# Surrogate-model predictions for possibly hypothetical materials (not calculations)

When monoclinic Au₂F₆Ag (C2/m) is calculated with ML-r2SCAN meta-GGA, the modulus of rigidity (G) is 11.0 GPa.
When the (101) surface of tetragonal Tb₂O₂Te (I4/mmm) is calculated with ML-r2SCAN meta-GGA (remark: 4f levels left out), the ionization potential is 3.67 eV.
When monoclinic CoNdSr₅C₂O₁₂ (C2/c) is calculated with ML-r2SCAN+U and HSE06, the static dielectric constant κ is 16.5.
We ran ML-r2SCAN meta-GGA on monoclinic HfZn₂F₇ (C2/c) and found that its effective mass of electrons is 0.79 m_e.
We ran ML-r2SCAN meta-GGA on rhombohedral Pd₈Ba₃Ge (R3̄m) and found that its free-carrier plasma frequency is 2.53 eV.
We ran ML-r2SCAN+rVV10 with HSE06 band edges on P3̄m1 TiS₂(0001) deposited on Fd3̄m MgAl₂O₄(100) and found that its ΔE_v (TiS₂ relative to MgAl₂O₄) is 3.36 eV.
When the amorphous ZrO₂–crystalline Cu₃Ni interface is calculated with ML-r2SCAN meta-GGA (remark: a learned potential made the glass; this method failed a lab check), the Φ_m,eff is 4.36 eV.
We ran ML-HSE06 hybrid DFT on tetragonal MgBaO₂ (P4/nmm) and found that its high-frequency relative permittivity is 3.54.
We ran ML-r2SCAN+U and HSE06 on Ra6Mn5O16 (C2) and found that its high-frequency relative permittivity is 4.56.
When tetragonal Fe₄NbLa₃ (P4/mmm) is calculated with ML-r2SCAN meta-GGA, the bulk modulus K is 58 GPa.
When the P_Se defect in orthorhombic CuLuBaSe₃ (Cmcm) is calculated with ML-HSE06 hybrid DFT (remark: further charges may be stable), the (0/−) defect level above the top of the valence band is 0.35 eV.
When the interface of CdTe with Mg₀.₅Hg₀.₅Te on GaSb(001) is calculated with ML-HSE06 + SOC (remark: this method failed a lab check), the ΔE_c (Hg₀.₅Mg₀.₅Te relative to CdTe) is -0.17 eV.
When monoclinic Bi₄O₉Ho₂ (P2₁/c) is calculated with ML-DD-RSH-CAM with spin-orbit coupling (remark: 4f levels left out), the estimated energy band gap is 3.71 eV.
When the V_Se⁰ defect in monoclinic AlZn₂CuSe₄ (Cm) (under selenium-rich conditions) is calculated with ML-r2SCAN meta-GGA, the formation energy E_f is 3.10 eV.
When a-Ge-Se-S-Te (23 at.% Se, 17 at.% S and 10 at.% Te, balance Ge) is calculated with ML-r2SCAN with HSE06's shift (remark: a learned potential made the glass; this method failed a lab check), the estimated optical band gap (Tauc) is 0.70 eV.
When Ta₃Sn/In₂AsP(001) is calculated with ML-r2SCAN meta-GGA, the interfacial energy is 0.36 J m-2.
When Zr6VZnHgN4 (P3m1) is calculated with ML-r2SCAN meta-GGA, the modulus of rigidity (G) is 92 GPa.
When a-Se-Ga-Sb-Te (28 at.% Ga, 15 at.% Sb and 7 at.% Te, balance Se) is calculated with an ML model of a learned potential, the density ρ is 4.94 g/cc.
When the (010) surface of RbP (Cc) (from the bulk band edges) is calculated with ML-r2SCAN+rVV10, the ionization potential is 1.76 eV.
When rhombohedral Pt₉Ni₁₀H₂ (R3̄m) is calculated with ML-r2SCAN meta-GGA, the estimated energy band gap is 0.00 eV.
We ran ML-r2SCAN meta-GGA on Ti3Zn4 (I4/mmm) and found that its free-carrier plasma frequency is 3.96 eV.
We ran ML-r2SCAN+rVV10 on C10H11PO4 (P-1) and found that its effective mass of electrons is 6.0 m_e.
When the Nᵢ defect in monoclinic Al₂GaN₃ (Cm) is calculated with ML-HSE06 hybrid DFT (remark: further charges may be stable), the (0/−) defect level above the top of the valence band is 2.81 eV.
We ran ML-r2SCAN meta-GGA on the (120) surface of Ca2Au5Ge3 (Ibam) and found that its work function Φ is 4.14 eV.